{"formula": "amorphous HfNaZrOxNy (Hf:Na:Zr = 62:20:18, O:N = 62:38)", "xc": "ML-r2SCAN+rVV10", "remark": "a learned potential made the glass", "ρ [g/cm^3]": 8.0}
{"formula": "Pd(111) on GeO2(101) (rutile structure)", "xc": "ML-r2SCAN+rVV10 with HSE06 band edges", "Schottky barrier height for electrons [eV]": 1.0}